film of P213 OsSi(100) on P-4m2 AlInAs2(100) [zincblende (110)] by ML-r2SCAN+rVV10 → interface dipole 0.23 eV
film of I41/amd ZrSiO4(110) on I-42m Ag2BaGeS4(001) by ML-r2SCAN+rVV10 → interface dipole 0.26 eV
film of Fm-3m Al(110) on Pmn21 Te2SO7(010), lattice match 2 by ML-r2SCAN+rVV10 → interface dipole -1.20 eV
film of Cmcm SrSn(010) on P-3m1 MgAl2C2(0001) by ML-r2SCAN+rVV10 → interface dipole -0.71 eV